Output of a DFT surrogate for possibly hypothetical materials:

Calculations on monolayer WS2 on Zr(0001) with ML-r2SCAN+rVV10 yield a unrelaxed work of separation of 2.49 J/m².
With ML-r2SCAN+rVV10, we obtain for 1L-HfSe2 supported on Td-WTe2 a unrelaxed work of separation of 0.25 J/m².
Calculations on 1L-SnS supported on NiTe2 with ML-r2SCAN+rVV10 yield a unrelaxed work of separation of 0.40 J/m².
With ML-r2SCAN+rVV10, we obtain for 1L-MoTe2 supported on Pb(110) a unrelaxed work of separation of 0.43 J/m².
Calculations on 1L-PdS2 supported on Cu(110) with ML-r2SCAN+rVV10 yield a unrelaxed work of separation of 1.32 J/m².
With ML-r2SCAN+rVV10, we obtain for 1L-GeSe supported on As(01-12) a unrelaxed work of separation of 0.43 J/m².
With ML-r2SCAN+rVV10, we obtain for 1L-WSSe (Se side down) supported on CoSi2(110) a unrelaxed work of separation of 0.45 J/m².
Calculations on monolayer PtTe2 on HfSiS with ML-r2SCAN+rVV10 yield a unrelaxed work of separation of 0.32 J/m².
Calculations on 1L-InSe supported on Ag(111) with ML-r2SCAN+rVV10 yield a unrelaxed work of separation of 0.59 J/m².
With ML-r2SCAN+rVV10, we obtain for 1L-BiOBr supported on Sn(101) a unrelaxed work of separation of 0.26 J/m².
With ML-r2SCAN+rVV10, we obtain for monolayer Bi2Se3 on Co(0001) a unrelaxed work of separation of 1.94 J/m².
With ML-r2SCAN+rVV10, we obtain for 1L-GaSe supported on Cu3Au(111) a unrelaxed work of separation of 0.56 J/m².
Calculations on 1L-GaTe supported on Ga(010) with ML-r2SCAN+rVV10 yield a unrelaxed work of separation of 0.41 J/m².
Calculations on 1L-GeS supported on CoSi2(111) with ML-r2SCAN+rVV10 yield a unrelaxed work of separation of 1.18 J/m².
With ML-r2SCAN+rVV10, we obtain for 1L-ZrNCl supported on Zn(10-10) a unrelaxed work of separation of 0.29 J/m².
With ML-r2SCAN+rVV10, we obtain for 1L-WSSe (S side down) supported on Os(0001) a unrelaxed work of separation of 1.36 J/m².